Surrogate-model predictions

We ran surrogate HSE06 on the nearest-neighbour pair of one Cu atom in an interstitial position and substitutional As on the Al site in alpha-Al2O3 (R-3c) and found that its binding energy associated with As_Al(0) + Cu_i(+1) → As_Al–Cu_i(+1) is 0.69 eV.
We ran ML-HSE06 on Fe on the La site paired with a vacant La site in rhombohedral LaAlO3 and found that its binding energy (positive if they attract) (Fermi level at mid-gap) is 0.24 eV.
When the Sn-on-Sc substitution as a nearest neighbour of a single Mn atom replacing Sc in bixbyite Sc2O3 is calculated with ML-predicted HSE06, the binding energy (positive if they attract) (Mn_Sc(-1) + Sn_Sc(+1) → Mn_Sc–Sn_Sc(0)) is 0.35 eV.
When the nearest-neighbour configuration of S substituting for O and the O-on-Ti substitution in rutile TiO2 is calculated with ML-estimated HSE06, the binding energy evaluated at the host's own trapped hole's level is 0.92 eV.
When a complex of Ba at a Zr site and Lu replacing a Zr atom in baddeleyite (ZrO2) is calculated with ML-HSE06, the binding energy for E_F pinned at the conduction band's bottom is -0.25 eV.
When one Na atom in an interstitial position with the V_Ga defect as its nearest neighbour in In0.5Ga0.5As, with In and Ga in alternate (001) planes (the real alloy is mostly random) is calculated with ML-predicted HSE06, the binding energy (positive if they attract) (between neutral defects) is 1.25 eV.
We ran ML-HSE06 on interstitial F next to interstitial N in diamond cubic Si (Fd-3m) and found that its binding energy (positive if they attract) (Fermi level at the valence band's top) is 0.79 eV.
When a complex of Re on the Zn site and an extra, interstitial Cr atom in ZnTe (F-43m) is calculated with ML-HSE06, the binding energy (positive if they attract) (Re_Zn(+1) + Cr_i(+1) → Re_Zn–Cr_i(+2)) is -0.01 eV.
When the C_i-Mn_i complex in diamond (C) is calculated with ML-HSE06, the pair binding energy at total charge +1 is 4.79 eV.
We ran ML-estimated HSE06 on Nb occupying one Mo site directly beside the Sb-on-Mo substitution in 2H-MoS2 (P63/mmc) and found that its neutral binding energy is -0.18 eV.
When Cl at an interstitial site as a nearest neighbour of P on the O sublattice in beta-Ga2O3 is calculated with estimated HSE06, the binding energy (positive if they attract) (P_O(-1) + Cl_i(-1) → P_O–Cl_i(-2)) is 0.1 eV.
We ran estimated HSE06 on a nearest-neighbor pair of a Mn interstitial and a Sr atom occupying a Cd site in zinc-blende CdTe and found that its pair binding energy (Sr_Cd(0) + Mn_i(+2) → Sr_Cd–Mn_i(+2)) is 0.14 eV.
When Br on O's site next to Mg on Hf's site in polar orthorhombic HfO2 is calculated with ML-HSE06, the binding energy for all-neutral constituents is 5.74 eV.
We ran ML-estimated HSE06 on B substituting for Si paired with interstitial Be in α-quartz SiO2 (P3221) and found that its binding energy (positive if they attract) (B_Si(-1) + Be_i(0) → B_Si–Be_i(-1)) is 0.41 eV.
We ran surrogate HSE06 on a Sn_Ga substitution next to interstitial Mn in wurtzite GaN and found that its binding energy of the pair in charge state 0 is 0.1 eV.
We ran surrogate HSE06 on a complex of substitutional Zn on the Ga sublattice and a N atom at an interstitial site in 3C-GaP and found that its charge-neutral pair binding energy is 1.15 eV.
We ran ML-estimated HSE06 on S on the Ge site beside a P_Si substitution in zinc-blende SiGe (F-43m) (an ordered alloy) and found that its fixed-charge binding energy (q = 0) is 1.12 eV.
We ran ML-estimated HSE06 on a C atom at an interstitial site beside a B_Ga substitution in zinc-blende GaAs and found that its binding energy (attraction positive) for B_Ga(0) + C_i(-1) → B_Ga–C_i(-1) is 0.81 eV.
When a complex of beryllium replacing a germanium atom and selenium substituting for oxygen in argutite (GeO2) is calculated with ML-predicted HSE06, the binding energy (positive if they attract) (Be_Ge(+1) + Se_O(+4) → Be_Ge–Se_O(+5)) is 4.58 eV.
We ran ML-HSE06 on a single B atom replacing In with substitutional C on the In site as its nearest neighbour in bixbyite In2O3 and found that its fixed-charge binding energy for B_In(+1) + C_In(+2) → B_In–C_In(+3) is 0.72 eV.
When Ag substituting for Cu paired with a W atom occupying a Cu site in cuprite Cu2O is calculated with surrogate HSE06, the pair binding energy (Ag_Cu(0) + W_Cu(-1) → Ag_Cu–W_Cu(-1)) is 0.02 eV.
We ran ML-predicted HSE06 on the Ba-on-Mg substitution in the first coordination shell of the Cl-on-O substitution in rock-salt MgO and found that its binding energy with pair and constituents neutral is 0.29 eV.
We ran ML-estimated HSE06 on the nearest-neighbour pair of Sb substituting for Zn and W occupying one In site in crystalline InGaZnO4, with Ga and Zn ordered in rows and found that its binding energy for E_F pinned at the conduction band's bottom is -0.11 eV.
When substitutional As on the Sr sublattice next to a Hf_Sr substitution in tetragonal SrTiO3 is calculated with ML-HSE06, the Fermi-level-dependent binding energy at the conduction band's bottom is 0.45 eV.
When the 1NN complex of Ge substituting for Si with one Nb atom in place of a host Si atom in β-Si3N4 is calculated with ML-predicted HSE06, the binding energy (positive if they attract) (Ge_Si(0) + Nb_Si(0) → Ge_Si–Nb_Si(0)) is 0.07 eV.
When Ga on Si's site next to Sn on Si's site in 3C-SiC is calculated with ML-predicted HSE06, the binding energy of the 0 complex is -0.02 eV.
We ran estimated HSE06 on a complex of C occupying one N site and one W atom in place of a host Al atom at nearest-neighbour separation in 2H-AlN and found that its binding energy for all-neutral constituents is 3.7 eV.
When the Al_Zr-Fe_i complex in Hf0.5Zr0.5O2 in hafnia's polar orthorhombic form, with Hf and Zr in alternate (001) planes is calculated with surrogate HSE06, the charge-conserving binding energy for Al_Zr(-1) + Fe_i(0) → Al_Zr–Fe_i(-1) is 0.46 eV.
When Ag on Si's site next to interstitial Ni in HfSiO4 (I41/amd) is calculated with ML-HSE06, the binding energy (attraction positive) for Ag_Si(-3) + Ni_i(0) → Ag_Si–Ni_i(-3) is 0.72 eV.
When the Cl_O-O_N complex in Si2N2O (Cmc21) is calculated with ML-predicted HSE06, the complex binding energy for total charge -2 is 0.42 eV.
When the F_P-Fe_i pair in cubic InP (F-43m) is calculated with estimated HSE06, the binding energy of the +1 complex is 0.67 eV.
We ran surrogate HSE06 on a single B atom replacing Y next to the F-on-O substitution in bixbyite Y2O3 and found that its binding energy for B_Y(0) + F_O(+1) → B_Y–F_O(+1) is 0.76 eV.